Estimated by a model fitted to DFT

Task: estimate the ML-r²SCAN+rVV10 result for tetragonal Nb₅Se₄(100)/fluorite-type mercuric fluoride (111) (remark: this method failed a lab check: work of separation).
Answer: work of separation 1.9 J/m²

Task: estimate the ML-r²SCAN+rVV10 result for bcc sodium(110)/cubic Li₂AgSb(110) (remark: this method failed a lab check: work of separation).
Answer: work of separation 0.7 J/m²